# Learned estimates of DFT results for materials that may not exist

Within ML-HSE06 hybrid DFT, AlB3O6 (Pca21) is found to have a predicted band gap of 7.7 eV.

Within an ML model of a dielectric-dependent hybrid + spin-orbit coupling, a PbTiO3/SrZrxSn1−xO3 (x = 0.5) heterostructure on AgNbO3(001) (remark: this method failed a lab check) is found to have a valence band lineup (PbTiO3 measured from SrZr0.5Sn0.5O3) of 1.7 eV.

Within ML-r2SCAN with HSE06 band edges, Al on Si's site in MgSiP2 (Pna21) (remark: further charges may be stable) is found to have a trap level Et − Ev (0/-1) of 0.2 eV.

Within ML-r2SCAN meta-GGA, the (101) surface of V2O5 (C2/c) is found to have a N adsorption energy (r2SCAN) of 2.3 eV.

Within ML-r2SCAN meta-GGA, melt-quenched amorphous La0.73Zr0.27Ox (remark: a learned potential made the glass) is found to have a static relative permittivity εr of 26.

the V2SbSe2 homobilayer was studied in ML-r2SCAN+rVV10 (remark: this method failed a lab check), where its separation work equals 0.39 J m⁻².

Fluorine substituting for tellurium in AgCuAl2Te4 (No. 121) (optimal growth conditions for forming the defect) was studied in ML-r2SCAN+rVV10 with HSE06 band edges (remark: further charges may be stable), where its formation energy (EF = Eg/2) equals 2.4 eV.

NaCd2GaS4 (No. 121) was studied in ML-r2SCAN+rVV10 (remark: without LO-TO splitting), where its maximum zone-center phonon frequency (no LO-TO splitting) equals 345 cm^-1.

Within ML-HSE06 + spin-orbit coupling, an InxGa1−xAs (x = 0.3125)/AlAs0.125P0.6875Sb0.1875 heterostructure on GaAs(110) (remark: this method failed a lab check) is found to have a valence band lineup (In0.3125Ga0.6875As measured from AlAs0.125P0.6875Sb0.1875) of 0.6 eV.

KLuO3 (No. 165) was studied in ML-HSE06 hybrid DFT, where its predicted band gap equals 5.0 eV.

melt-quenched amorphous Ti0.51Si0.39Mg0.1Ox was studied in ML-r2SCAN meta-GGA (remark: a learned potential made the glass), where its predicted gap with tail states equals 3.0 eV.

Within ML-r2SCAN, quasi-harmonic to first order, LaFeMo3O12 (No. 4) is found to have a direction-averaged linear expansion coefficient αL(300 K) computed with the r2SCAN functional of 9 ×10⁻⁶ K⁻¹.

Sr2PuTcO6 (No. 74) was studied in ML-r2SCAN meta-GGA, where its enthalpy of formation equals -2.9 eV/atom.

Within ML-r2SCAN meta-GGA, ZrTi5N6 (No. 12) is found to have a resistivity ρ at 300 K of 22 micro-ohm cm.

the ZrSiTe–GaS monolayer interface was studied in ML-r2SCAN+rVV10, where its work of adhesion W_adh for rigid separation equals 0.2 J m⁻².

The (001) facet of TiBe2C2 (No. 121) was studied in ML-r2SCAN meta-GGA, where its work function φ equals 4.0 eV.

Within an ML model of a dielectric-dependent hybrid + spin-orbit coupling, β-Al1.25In0.25Ga0.5O3/β-AlIn0.25Ga0.75O3 on β-Ga2O3(−201) (remark: this method failed a lab check) is found to have a conduction band lineup (β-AlIn0.25Ga0.75O3 measured from β-Al1.25In0.25Ga0.5O3) of -0.1 eV.

Within ML-r2SCAN meta-GGA, a neutral Pd vacancy in MgZrPd3Pt5 (Ima2) (Pd-rich) is found to have a defect formation enthalpy ΔHf of 1.1 eV.

melt-quenched amorphous Se0.49As0.25Ge0.13Ga0.13 was studied in an ML model of a learned potential, where its specific mass equals 4.5 g/cc.

melt-quenched amorphous aluminum silicon oxynitride (Al0.69Si0.31O0.916N0.493) was studied in an ML model of a learned potential, where its specific mass equals 2.9 g/cc.

Within an ML model of a dielectric-dependent hybrid + spin-orbit coupling, a β-(InxGa1−x)2O3 (x = 0.125)/β-Al1.25In0.25Ga0.5O3 heterostructure on β-Al0.75Ga1.25O3(001) (remark: this method failed a lab check) is found to have a valence band lineup (β-In0.25Ga1.75O3 measured from β-Al1.25In0.25Ga0.5O3) of 0.2 eV.

Within ML-r2SCAN meta-GGA, a dilute Si solute in Cu (Fm-3m) is found to have an impurity solution energy relative to its pure element of -0.2 eV.

Within ML-r2SCAN meta-GGA, the (112) surface of Ca2MgAl2 (Immm) is found to have a work function φ of 3.4 eV.

bilayer SiF4 was studied in ML-r2SCAN+rVV10 (remark: this method failed a lab check), where its separation work equals 0.20 J m⁻².